According to an ML model of a learned potential, amorphous Si44Sb5S51 has a density of 2.1 g/cm³.